# A fitted model's guesses for known or invented materials (not first-principles results)

When the Ti impurity in Co at T = 600 K is calculated with ML-r2SCAN, the free energy of segregation to grain boundaries is -0.36 eV.
When H in Co at 800 K is calculated with ML-r2SCAN, the free energy of segregation to grain boundaries is -0.21 eV.
When the Ir impurity in Al at T = 400 K is calculated with ML-r2SCAN, the free energy of segregation to grain boundaries is -0.63 eV.
We ran ML-r2SCAN on the Ga impurity in Pt at T = 650 K and found that its free energy of segregation to grain boundaries is -0.10 eV.